{"compound": "orthorhombic In2TiO5", "space_group": "#62", "system": "Rh_Ti center, in the growth that favours it most", "method": "ML-r2SCAN with HSE06 band edges", "remark": "further charges may be stable", "ΔHf (EF = E_VBM + Eg/2) [eV]": 0.9}
{"compound": "cubic Ni3In", "space_group": "#221", "system": "neutral Vac_In center, In-rich", "method": "ML-r²SCAN", "E_f [eV]": 2.4}
{"compound": "In0.4375Ga0.5625As0.25P0.75/CdS1−xTex (x = 0.1875) interface grown on InP(001)", "method": "ML-HSE06+SOC", "remark": "this method failed a lab check", "ΔEc (CdS0.8125Te0.1875 relative to In0.4375Ga0.5625As0.25P0.75) [eV]": -0.3}
{"compound": "amorphous Si70Ti23Ca7 oxide", "method": "ML-r2SCAN with HSE06's shift", "remark": "a learned potential made the glass; this method failed a lab check", "predicted Tauc gap [eV]": 4.8}
{"compound": "1L SnS2 on a Ru(0001) electrode", "method": "ML-r2SCAN+rVV10 with HSE06 band edges", "remark": "this method failed a lab check", "n-SBH [eV]": 0.8}
{"compound": "tetragonal Ho2AlSiB4Rh4(1 0 1) slab", "space_group": "#81", "method": "ML-r²SCAN", "E_ads(H) from r2SCAN [eV]": -0.7}
{"compound": "Cr3Si deposited on F-terminated diamond(001)", "method": "ML-r²SCAN", "interface energy per unit area [J/m²]": -1.3}
{"compound": "amorphous As24Te56Zn20", "method": "ML-r²SCAN", "remark": "a learned potential made the glass", "total dielectric constant (electronic + ionic)": 21}
{"compound": "tetragonal Mg3Zn2Te5", "space_group": "#119", "method": "ML-r2SCAN+rVV10", "remark": "without LO-TO splitting", "highest optical phonon frequency at Γ [cm⁻¹]": 295}
{"compound": "amorphous SiO2-Y2O3-MgO-Ta2O5 (20.2 mol% MgO, 13.1 mol% Y2O3 and 6 mol% Ta2O5, balance SiO2)", "method": "an ML model of a learned potential", "mass density [g/cm3]": 3.7}
{"compound": "orthorhombic CuCrTiO4", "space_group": "#63", "method": "ML-r2SCAN+U", "me* [m_0]": 3}
{"compound": "VCoSi3Ge4", "space_group": "P-1", "method": "ML-HSE", "E_f [eV per atom]": -0.1}